Estimated by a model fitted to DFT

crystal & theory & remark & work of separation [J m-2] \\
\hline
film of HfSiS(001) on CuAl(11$\bar{2}$) & ML-r2SCAN+rVV10 & - & 0.78 \\
film of LaFeO$_3$(100) on Bi$_2$SiO$_5$(110) & ML-r2SCAN+rVV10 & - & 1.4 \\
tetragonal FeGa3(111) grown on rhombohedral RbLaS2(0001) & ML-r2SCAN+rVV10 & - & 0.35 \\
film of V$_2$AlC(0001) on Nb$_3$Ge(111) & ML-r2SCAN+rVV10 & - & 4.28 \\
Sc(0001)/LaGaO$_3$(120) (orthorhombic perovskite type) stack & ML-r2SCAN+rVV10 & this method failed a lab check: a work of adhesion's change between two substrates & 3.06 \\
film of Ti(0001) on Fe$_3$C(010) & ML-r2SCAN+rVV10 & - & 4.7 \\
P63/mmc Pt2B(0001) on R-3m Bi(0001) & ML-r2SCAN+rVV10 & - & 1.64 \\
film of RbNdSe$_2$(10$\bar{1}$4) on HfSiO$_4$(101) & ML-r2SCAN+rVV10 & - & 1.07 \\
film of tetragonal MoO$_2$(001) on Zr$_2$Si(001) & ML-r2SCAN+rVV10 & - & 4.46 \\
film of CoB(110) on AlB$_2$(10$\bar{1}$2) & ML-r2SCAN+rVV10 & - & 4.08 \\
film of InGaAs$_2$(100) [zincblende (110)] on Cu$_2$O(110) & ML-r2SCAN+rVV10 & - & 1.43 \\
I4/mcm CuAl2(110) on Cmcm CrB(010) & ML-r2SCAN+rVV10 & - & 4.41 \\